Estimates, from a fitted model

The tabulated ML-estimated band gap of SeS₇Br₂ is 2.13 eV.